Surrogate-model predictions for known or invented materials (not calculations).

With ML-r2SCAN with HSE06 band edges, we obtain for Cl on O's site in Ca2SiO4 in Cmce (in the growth that favours it most) (remark: further charges may be stable) a defect formation energy E^f for a mid-gap Fermi level of 2.48 eV. With ML-r2SCAN+rVV10 with HSE06 band edges, we obtain for the Mg_{Sc} defect in ScPSe3S in P-1, No. 2 (under the most favorable growth conditions for the defect) (remark: further charges may be stable) a defect formation energy E^f for a mid-gap Fermi level of 0.81 eV. With an ML model of the study of a defect (r2SCAN, against HSE06's band edges, with one trapped carrier's self-interaction removed), we obtain for the Si_{Al} defect in AgAlSnSe4 in I-4, No. 82 (remark: further charges may be stable) a defect formation enthalpy at mid-gap EF under the growth conditions most favourable to the defect of 0.39 eV. Calculations on the F_{O} defect in Sb2(SO4)3 in P2_1/c, No. 14 (under the most favorable growth conditions for the defect) with ML-r2SCAN with HSE06 band edges (remark: further charges may be stable) yield a defect formation energy E^f for a mid-gap Fermi level of 0.70 eV.